Provenance: each value below was estimated by a machine-learned model emulating the named method, and none was calculated or measured. Some random noise has been added.

Entry for PdGe (MnP type) on Si(001) with the C_Si substitutional defect at the interface (remark: an idealized interface): estimated r2SCAN bulk-to-interface transfer energy (dopant energy at the best interface site minus that in the semiconductor) = -0.3 eV.
At the estimated r2SCAN level, the interface segregation energy (referenced to the dopant inside the semiconductor, negative if the best interface site attracts it) for one Ta atom in an interstitial position sitting between the Ni3Ge (Cu3Au type) film and the Ge(001) surface (remark: an idealized interface) is about -3.91 eV.
Within the estimated r2SCAN approximation, the best-site segregation energy (interface minus semiconductor interior) for an extra Ta atom between lattice sites where VGe2 (CrSi2 type) meets SiGe(110) (remark: an idealized interface) takes the value -2.3 eV.
Density functional theory with estimated r2SCAN puts the interface segregation energy (lowest-energy interface site minus semiconductor bulk site) for an interstitial vanadium atom at the junction of Nb and SiGe(110) (remark: an idealized interface) at -2.2 eV.
In this work, the solute segregation energy (energy with the dopant at its preferred interface site less that with it in the semiconductor) for vanadium at an interstitial site sitting between the EuSi2 (ThSi2 type) film and the Si(001) surface (remark: an idealized interface) at the estimated r2SCAN level is -2.97 eV.
What does estimated r2SCAN give for the energy of segregation (dopant at the optimal interface site minus dopant in the semiconductor) of an interface between Sr and Si(001) containing the In_Si substitutional defect (remark: an idealized interface)? about -1.87 eV.
The segregation energy (negative when the best interface site is more stable than a site inside the semiconductor) obtained with estimated r2SCAN for the Cu_i defect at an interface site in the WN (WC type)/Si(110) stack (remark: an idealized interface) is about -1.04 eV.
With exchange and correlation described by estimated r2SCAN, the best-site segregation energy for the CrGe/Si(111) heterointerface hosting one Ge atom in place of a host Si atom (remark: an idealized interface) is 0.1 eV.
Note that the estimated r2SCAN energy of segregation (dopant at the optimal interface site minus dopant in the semiconductor) for substitutional Zn on the Si site located at the SiGe(001)/Na boundary (remark: an idealized interface) is -0.4 eV.
For N on the Si sublattice in the interfacial region of ScGe/Si(110) (remark: an idealized interface), the dopant segregation energy (positive if the dopant prefers the semiconductor interior to every interface site) at the estimated r2SCAN level of theory is about -3.69 eV.
